AlMgNaO$_{9}$Si$_{3}$ (space group No. 14), at a temperature of 300 K
functional: ML-r²SCAN
phonon thermal diffusivity: 1.6 mm²/s

CrMn$_{2}$S$_{2}$Te (space group No. 72), at a temperature of 300 K
functional: ML-r2SCAN+rVV10
phonon thermal diffusivity: 1.6 mm²/s

Ag3MgScSe4 (space group P-43m), at 300 K
functional: ML-r²SCAN
phonon thermal diffusivity: 0.37 mm²/s

O$_{7}$Sb$_{2}$Zn$_{2}$ (space group No. 227), at a temperature of 300 K
functional: ML-r²SCAN
phonon thermal diffusivity: 1.4 mm²/s